Properties predicted by machine learning for materials that may not exist (not first-principles results)

Calculations on orthorhombic Ba3Y6Se4S8 (Pnma) with ML-r2SCAN yield a hydrostatic bulk modulus of 60 GPa.

Calculations on monoclinic KEuPdS3 (C2/m) with ML-r2SCAN yield a hydrostatic bulk modulus of 34 GPa.